Machine-learning estimates, not calculations

When an Ir(111)/MnP-type NiGe(011) stack is calculated with ML-r2SCAN+rVV10 (remark: this method has passed no lab check, and failed one on pairs that react), the work of separation (WoS) is 3.1 J m-2.

We ran ML-r2SCAN+rVV10 on Pb(001) on Ta-ended Ta2B(001) (CuAl2 structure) (remark: this method has passed no lab check, and failed one on pairs that react) and found that its work of separation (WoS) is 2.4 J m-2.

We ran ML-r2SCAN+rVV10 on Cmcm MgTi2O5(110) covered by Cmcm InPO4(011) and found that its work of interfacial separation is 1.2 J m-2.

We ran ML-r2SCAN+rVV10 on P4/mmm Ba2Nb5O9(001) on I-42d AgInSe2(101) (remark: this method failed a lab check: work of separation) and found that its work of interfacial separation is 1.1 J m-2.

When Pm-3m YAg(110) on P63/mmc Dy(0001) is calculated with ML-r2SCAN+rVV10, the work of interfacial separation is 2 J m-2.

When a Rh(001)/Ga2O3(010) (β-gallia type) stack is calculated with ML-r2SCAN+rVV10 (remark: this method failed a lab check: a work of adhesion's change between two substrates), the work of separation (WoS) is 2.2 J m-2.

We ran ML-r2SCAN+rVV10 on Cmcm Pd3Te2(110) on P63/mmc Pt2Si3(0001) and found that its work of interfacial separation is 2.3 J m-2.

We ran ML-r2SCAN+rVV10 on P-3m1 Sc2C(01-11) covered by C2/m NbAs2(001) and found that its work of interfacial separation is 2.9 J m-2.

We ran ML-r2SCAN+rVV10 on Fm-3m Pt(110) covered by Cmcm YGe3(010) and found that its work of interfacial separation is 5.1 J m-2.

When P4/mmm TiAl(101) covered by Pnma Ni2Ge(001) is calculated with ML-r2SCAN+rVV10, the work of interfacial separation is 4.3 J m-2.

When an Ir(001)/calcite-type MgCO3(10−14) stack is calculated with ML-r2SCAN+rVV10 (remark: this method failed a lab check: a work of adhesion's change between two substrates), the work of separation (WoS) is 0.6 J m-2.

When P63/mmc Sr(0001) on P41212 SiO2(101) is calculated with ML-r2SCAN+rVV10 (remark: this method failed a lab check: work of separation), the work of interfacial separation is 2.9 J m-2.